Estimated by a model fitted to DFT

compound; functional; remark; result
Pm-3m ZrRh3(111) on P-3m1 SnS2(0001); surrogate r2SCAN+rVV10; this method failed a lab check: work of separation; work of separation (WoS) 2.16 J m⁻²
CuPd(110) on a Zr-terminated Zr₂SnC(0001) substrate; surrogate r2SCAN+rVV10; this method has passed no lab check, and failed one on pairs that react; interfacial cleavage energy 4.41 J m⁻²
P213 PtAl(111) on P63/mmc MoTe2(0001); surrogate r2SCAN+rVV10; this method failed a lab check: work of separation; work of separation (WoS) 1.24 J m⁻²
β-W(110) on top of cubic Cs₂PtCl₆(110); surrogate r2SCAN+rVV10; this method failed a lab check: work of separation; work of separation (WoS) 1.61 J m⁻²
monoclinic Pt₃Si(111̄) on top of tetragonal CuInS₂(103); surrogate r2SCAN+rVV10; this method failed a lab check: work of separation; work of separation (WoS) 1.72 J m⁻²
rhombohedral Sr₂NBr(101̄4) on top of orthorhombic Sc₂Te₃(001); surrogate r2SCAN+rVV10; -; work of separation (WoS) 0.76 J m⁻²
face-centered cubic Ni(111) on top of CsCl-type YbPd(111); surrogate r2SCAN+rVV10; -; work of separation (WoS) 3.15 J m⁻²
cubic TiIr₃(111) on top of rhombohedral La₄Ti₃O₁₂(011̄2); surrogate r2SCAN+rVV10; this method failed a lab check: work of separation; work of separation (WoS) 1.81 J m⁻²
tetragonal RbAlF₄(100) on top of trigonal CaI₂(0001); surrogate r2SCAN+rVV10; -; work of separation (WoS) 0.19 J m⁻²
cubic Pd₁₆S₇(110) on top of rhombohedral RbSmS₂(101̄4); surrogate r2SCAN+rVV10; this method failed a lab check: work of separation; work of separation (WoS) 1.22 J m⁻²
P2/c InTaO4(010) on Fd-3m C(110); surrogate r2SCAN+rVV10; -; work of separation (WoS) 2.25 J m⁻²
orthorhombic CuTe(001) on top of α-Pt₂Si(112); surrogate r2SCAN+rVV10; -; work of separation (WoS) 0.96 J m⁻²
hexagonal Ti(0001) on top of tetragonal InGaP₂(100) [zincblende (110)]; surrogate r2SCAN+rVV10; this method failed a lab check: work of separation; work of separation (WoS) 2.96 J m⁻²
P63/mmc Os(0001) on P63/mmc Pt2Si3(10-10); surrogate r2SCAN+rVV10; -; work of separation (WoS) 3.43 J m⁻²
P4/mmm BaNb7O9(001) on Fm-3m Al(111); surrogate r2SCAN+rVV10; -; work of separation (WoS) 1.04 J m⁻²
cubic NbC(100) on top of tetragonal HfH₂(112); surrogate r2SCAN+rVV10; -; work of separation (WoS) 2.93 J m⁻²